ML estimates for materials that may not exist (not simulated directly)

ScPd4Cu [C2], (100) surface; an ML model of the study of adsorption in HSE06+D4 (starting from r²SCAN's structures); adsorption energy of OH by HSE06+D4 -1.03 eV